orthorhombic ZnGeN2(010)/cubic Mg3NF3(100) junction / ML-r2SCAN+rVV10 with HSE06 band edges / valence band offset ΔE_v (positive if lower in Mg3NF3): 0.9 eV
kesterite-type Cu2ZnSnS4(100)/cubic SiC2N4(100) junction / ML-r2SCAN+rVV10 with HSE06 band edges / valence band offset ΔE_v (positive if lower in SiC2N4): 1.7 eV
R-3m RbTmO2(10-14) on P21/m HfSe3(001) / ML-r2SCAN+rVV10 with HSE06 band edges (remark: 4f levels left out) / valence band offset ΔE_v (positive if lower in HfSe3): -0.2 eV
orthorhombic AlGaN2(010) [wurtzite (10-10)]/cubic Rb2PbCl6(100) junction / ML-r2SCAN+rVV10 with HSE06 band edges / valence band offset ΔE_v (positive if lower in Rb2PbCl6): 1.1 eV